## Na₂O(111)/RbHoSe₂(11-20) heterostructure, fit 2
ML-r²SCAN+rVV10 with HSE06 band edges results
remark: 4f levels left out
valence band step from RbHoSe₂ to Na₂O: -0.64 eV

## amorphous silicon strontium oxynitride (Si₀.₇₇Sr₀.₂₃O₁.₃₃₂N₀.₂₉₂)
ML-HSE06 results
remark: a learned potential made the glass
predicted band gap including tail states: 4.52 eV